Machine-learning estimates, not calculations

## W(110) (Im3̄m)/AuSn₄(001) (Ccce) stack
ML-r²SCAN+rVV10 results
ideal work of separation: 2.78 J m⁻²

## IrO₂(110) (P4₂/mnm)/MgAu(100) (Pm3̄m) stack
ML-r²SCAN+rVV10 results
ideal work of separation: 4.11 J m⁻²

## Fm-3m Ag(111) on I4/mmm NbPd3(101)
ML-r²SCAN+rVV10 results
ideal work of separation: 2.85 J m⁻²

## Pm-3m TbZn(110) on Im-3 IrAs3(110)
ML-r²SCAN+rVV10 results
remark: this method failed a lab check: work of separation
ideal work of separation: 2.88 J m⁻²

## Ir(110) (Fm3̄m)/Sn(100) (I4₁/amd) stack
ML-r²SCAN+rVV10 results
ideal work of separation: 3.71 J m⁻²

## P4/nmm InBi(001) on I41md TaAs(001)
ML-r²SCAN+rVV10 results
ideal work of separation: 1.77 J m⁻²

## VTc(110) (Pm3̄m)/Th(111) (Fm3̄m) stack
ML-r²SCAN+rVV10 results
ideal work of separation: 3.68 J m⁻²

## YSF(0001) (P6₃/mmc)/CdS(101̄0) (P6₃mc) stack
ML-r²SCAN+rVV10 results
ideal work of separation: 0.92 J m⁻²

## Fe₃Al₂Si₄(001) (Cmcm)/Mg(101̄0) (P6₃/mmc) stack
ML-r²SCAN+rVV10 results
ideal work of separation: 2.07 J m⁻²

## HfTe₂(0001) (P3̄m1)/Si₃Ge(210) (P4̄m2) [diamond structure (310)] stack
ML-r²SCAN+rVV10 results
remark: this method failed a lab check: work of separation
ideal work of separation: 0.52 J m⁻²

## Pnma YCuS2(001) on R-3m RbErO2(10-14)
ML-r²SCAN+rVV10 results
ideal work of separation: 0.68 J m⁻²

## PtSb(101̄0) (P6₃/mmc)/SnS₂(0001) (P3̄m1) stack
ML-r²SCAN+rVV10 results
remark: this method failed a lab check: work of separation
ideal work of separation: 0.27 J m⁻²